Please note that all values here are machine-learned estimates of the indicated method's results, not actual calculations or measurements. Some random noise has been added.

ML-HSE06 predicts the pair binding energy (neutral charge states, negative if unbound) for the nearest-neighbour pair of the Mn interstitial and substitutional F on the Ge site in SiGe to be 2.4 eV.
ML-HSE06 | the dopant-decorated vacancy Mg2V in Si (Fd-3m) after capturing interstitial Hf | interstitial binding energy (relative to the existing neutral cluster and a distant neutral interstitial, positive if bound) | 2.3 eV
If ML-HSE06 is used for the complex formed when Sc at an interstitial site joins the In3V complex in Si, the resulting attachment energy (one extra neutral interstitial joining a neutral cluster, positive if bound) is 1.5 eV.
Within ML-HSE06, the neutral binding energy (referenced to the two isolated neutral defects, positive if pairing is favoured) for a complex of Hf at an interstitial site and the Cl interstitial at nearest-neighbour separation in Ge comes to 0.49 eV.
Applied to the vacancy-dopant cluster Ga2Mg2V in silicon, ML-HSE06 gives the total neutral-cluster binding energy as about 6.2 eV.
Using ML-HSE06, we find that the capture energy (drop in energy on adding one neutral interstitial to the neutral cluster) for the complex formed when the Mo_i defect joins the vacancy-dopant cluster Se3V in Ge (Fd-3m) is 1.8 eV.
As for silicon with substitutional Ta sitting right next to the N interstitial, the defect binding energy (pair and separate parts all uncharged, positive means bound) with ML-HSE06 comes out at 2.7 eV.
The ML-HSE06 value of the trapping energy (energy released when the neutral cluster binds one more neutral interstitial) for the Cr interstitial attached to a cluster of two Mg substituted next to a vacancy in germanium is 1.8 eV.
The predicted stepwise interstitial binding energy for an extra Zn atom between lattice sites bound to a single BV defect in Ge (Fd-3m) (remark: all defects neutral), using ML-HSE06, is 4.91 eV.
Note that the ML-HSE06 binding energy (drop in energy from two distant neutral defects to one neutral pair) for one Ru atom in place of a host Ge atom in the first coordination shell of a single Mg atom replacing Ge in germanium is 1.3 eV.
The ML-HSE06 number for the binding energy (energy released when two neutral defects form a neutral pair) of the nearest-neighbour configuration of substitutional Ga on the Si site and the Ag_Si substitutional defect in Si (Fd-3m) is 0.4 eV.
The association energy (energy released on pairing, with all species neutral) for a single Cu atom replacing Si as a nearest neighbour of O substituting for Ge in SiGe, according to ML-HSE06, is about 1.3 eV.
Modelling an extra Na atom between lattice sites added to a monovacancy with four Sb substituted in its first shell in Si (Fd-3m) (remark: all defects neutral) with ML-HSE06, one finds that the stepwise interstitial binding energy is about 1.46 eV.
Next is one Co atom in place of a host Si atom paired with one vanadium atom in an interstitial position at nearest-neighbour distance in SiGe, ordered as zinc blende (the real alloy is random) (remark: all defects neutral), where ML-HSE06 puts the binding energy at about 2.1 eV.
This section concerns the nearest-neighbour pair of one Cl atom in an interstitial position and substitutional Ru in silicon (remark: all defects neutral), whose binding energy in ML-HSE06 is 0.6 eV.
Modelling a dopant-vacancy complex of composition Si3ZnV in germanium (remark: all defects neutral) with ML-HSE06, one finds that the total cluster binding energy is about 1.6 eV.
Modelling a vacancy with two Mg and one In on neighbouring lattice sites in germanium with ML-HSE06, one finds that the total binding energy (energy released on assembling the neutral cluster from isolated neutral defects) is 3.4 eV.
ML-HSE06 puts the pairing energy (isolated neutral defects minus neutral pair, positive if bound) for a pair of adjacent defects in SiGe comprising the Si vacancy and one O atom in place of a host Ge atom at about 1.8 eV.
